{"formula": "Ag1 K1 Li1 S4 Sb1", "sg": "P-42_1m", "xc": "ML-HSE06 hybrid DFT", "predicted band-gap energy [eV]": 2.30}
{"formula": "Fm-3m NbC(100) on I41/amd In2S3(001)", "xc": "ML-r²SCAN+rVV10", "remark": "this method failed a lab check", "work of separation (WoS) [J/m2]": 0.91}
{"formula": "As1 Co1 O6 Sb1", "sg": "P-31c", "case": "neutral arsenic monovacancy (V_As), in the arsenic-rich limit", "xc": "ML-r²SCAN+U", "E_f [eV]": 9.92}
{"formula": "amorphous Zr–Fe–Ta (55 at.% Zr, 37 at.% Fe and 8 at.% Ta)", "xc": "ML-r2SCAN meta-GGA", "remark": "a learned potential made the glass; the modulus is about 15% above a fully relaxed glass's", "modulus of elasticity in tension [GPa]": 77}
{"formula": "thorium disulfide (001)/copper indium sulfide (110)", "xc": "ML-r²SCAN+rVV10 with HSE06 band edges", "band offset VBM(film) − VBM(substrate) [eV]": -0.43}
{"formula": "In0.125Ga0.875N–Al0.625Ga0.375N heterointerface on AlN(0001)", "xc": "ML-HSE06 + SOC", "remark": "this method failed a lab check", "band offset VBM(first layer) − VBM(second layer) [eV]": 0.79}
{"formula": "Hg0.3125Zn0.4375Cd0.25S–GaAs0.3125Sb0.6875 heterointerface on GaAs0.25P0.75(110)", "xc": "ML-HSE06 + SOC", "remark": "this method failed a lab check", "band offset CBM(second layer) − CBM(first layer) [eV]": 0.33}
{"formula": "Cu2 Ge2 Te3", "sg": "P3_2", "xc": "ML-r²SCAN+rVV10", "B0 [GPa]": 55}